# Output of a DFT surrogate

Task: estimate the ML-r²SCAN result for Hf3AlSn2C5 in P4mm.
Answer: smallest eigenvalue of the unscreened plasma frequency tensor 1.36 eV

Task: estimate the ML-r²SCAN+rVV10 shifted to the HSE06 gap result for Rb₂RuICl₅ in I4mm, No. 107.
Answer: threshold energy for direct absorption of 10 per micrometer 2.31 eV